Rough figures, taken from calculations and perturbed at random

Within approximate HSE06, the B_Si-Hf_Si complex in α-quartz SiO2 (remark: the host may rearrange around B_Si–Hf_Si(+1)) is found to have a charge-conserving binding energy for B_Si(+1) + Hf_Si(0) → B_Si–Hf_Si(+1) of 0.79 eV.

Within approximate HSE06, Y replacing a Hf atom next to the O vacancy in monoclinic HfO2 is found to have a reaction energy gain for Y_Hf(-1) + v_O(-1) → Y_Hf–v_O(-2) of -0.01 eV.

Within approximate r2SCAN, P_Si bound to a nearest-neighbour Si vacancy in CoSi2 (space group Fm-3m) (fluorite-type) is found to have a migration energy (in all three dimensions) of 2.85 eV.

Within approximate HSE06, a carbon atom occupying an oxygen site paired with zirconium at a gallium site in β-Ga2O3 is found to have a Fermi-level-dependent binding energy at mid-gap of -1.17 eV.

C on Al's site next to Cl on O's site in α-Al2O3 was studied in approximate HSE06 (remark: C_Al–Cl_O can rearrange into a lower defect), where its transition level above valence band (+1/0) equals 4.48 eV.

An extra H atom between lattice sites directly beside a vacancy left by a missing O atom in quartz-type GeO2 was studied in approximate HSE06 (remark: v_O–H_i(+3) may not be converged), where its +3/+1 thermodynamic level (from VBM) equals 1.82 eV.

Within approximate HSE06, the C_Si-Mg_Si complex in 4H-SiC (space group P63mc) is found to have a binding energy in the neutral charge state of 0.51 eV.

Germanium in place of one silicon atom paired with interstitial lithium in silicon was studied in approximate HSE06, where its binding energy with pair and constituents neutral equals -0.43 eV.

Within approximate HSE06, a nearest-neighbor pair of a vacant O site and F at an O site in hafnon, HfSiO4 (remark: the host may rearrange around F_O(-1)) is found to have a pair binding energy (F_O(-1) + v_O(-1) → F_O–v_O(-2)) of 0.28 eV.

Within approximate HSE06, the Mg-on-Zr substitution in the first coordination shell of an interstitial H atom in baddeleyite (ZrO2) is found to have a binding energy (positive if they attract) (between neutral defects) of 3.73 eV.

A complex of the Ge vacancy and a vacancy on the Si site in SiGe, ordered as zinc blende (the real alloy is random) was studied in approximate HSE06 (remark: v_Ge–v_Si can rearrange into a lower defect; v_Ge(0) can rearrange into a lower defect), where its energy released by the reaction v_Ge(0) + v_Si(-1) → v_Ge–v_Si(-1) equals 2.13 eV.

Within approximate HSE06, a S_N substitution next to Y substituting for Al in wurtzite AlN is found to have a binding energy of the pair in charge state +1 of -0.29 eV.

Within approximate HSE06, a single La atom replacing Zr in the first coordination shell of the La_Zr substitutional defect in HfZrO4 (space group Pc) (an ordered alloy) (remark: La_Zr–La_Zr(0) has rearranged away from the named sites; the host may rearrange around La_Zr–La_Zr(0)) is found to have a transition level above valence band (0/-2) of 1.32 eV.

A nearest-neighbor pair of phosphorus in place of one nitrogen atom and a manganese atom occupying a gallium site in wurtzite GaN was studied in approximate HSE06, where its +2/+1 charge-state transition energy above the VBM equals 0.63 eV.

C on Ge's site next to a vacancy of Ge in diamond-cubic Ge was studied in approximate HSE06, where its binding energy (positive if they attract) (C_Ge(0) + v_Ge(0) → C_Ge–v_Ge(0)) equals 0.28 eV.

F at an interstitial site as a nearest neighbour of F at a site normally held by O in bixbyite In2O3 was studied in approximate HSE06 (remark: F_i can rearrange into a lower defect), where its energy released by the reaction F_O(+1) + F_i(-1) → F_O–F_i(0) equals 0.87 eV.

Zn(i), q = +2 in Y3Al5O12 (garnet) was studied in approximate r2SCAN, where its migration barrier (in all three dimensions) equals 0.77 eV.

A complex of substitutional Sn on the Zn sublattice and Sn at a Zn site in wurtzite ZnO was studied in approximate HSE06 (remark: Sn_Zn–Sn_Zn(+4) may not be converged), where its complex binding energy, Sn_Zn(+2) + Sn_Zn(+2) → Sn_Zn–Sn_Zn(+4) equals -1.18 eV.